ML estimates (not calculations):

When Ba2CoPdSn (#71) is calculated with ML-r²SCAN, the average sound velocity is 1.71 km s⁻¹. When AsBeN2V4 (#187) is calculated with ML-r²SCAN, the average sound velocity is 4.75 km s⁻¹. We ran ML-r²SCAN on Ba4Cu4Ge6In4IrPd (#129) and found that its average sound velocity is 2.20 km s⁻¹. We ran ML-r²SCAN on O7Pd2Tl2 (#227) and found that its average sound velocity is 3.36 km s⁻¹.